Machine-learning estimates, not calculations

Formula, Symmetry, Case, Theory, Remark, Result
alpha-quartz SiO2, P3221, As on Si's site next to Ca on Si's site, estimated HSE06, shallow levels aren't counted, E_C − ε(0/-1) 5.52 eV
β-Ga2O3, -, nearest-neighbor pair of a vacant oxygen site and a Ca_Ga substitution, ML-estimated HSE06, shallow levels aren't counted, energy of the +1/-1 transition below the conduction band bottom 0.91 eV
HfO2, Pca21, Mn occupying one Hf site and the V_O defect side by side, ML-HSE06, shallow levels aren't counted, +3/+2 thermodynamic level below the CBM 5.11 eV
wurtzite AlN, -, Hf at a site normally held by Al next to the Na_i defect, estimated HSE06, shallow levels aren't counted, distance of the 0/-1 level below the conduction band 0.27 eV
wurtzite GaN, -, nitrogen vacancy beside a chlorine atom occupying a nitrogen site, ML-HSE06, shallow levels aren't counted, +2/+1 thermodynamic level below the CBM 0.96 eV